Output of a DFT surrogate for materials that may not exist (not first-principles results).

We ran ML-r2SCAN meta-GGA on Sc₂MnGeSi (C2/m) and found that its formation energy is -0.76 eV/atom.

When MgTa2Pt3 (P4/mmm) is calculated with ML-r2SCAN meta-GGA, the predicted bandgap energy is 0.00 eV.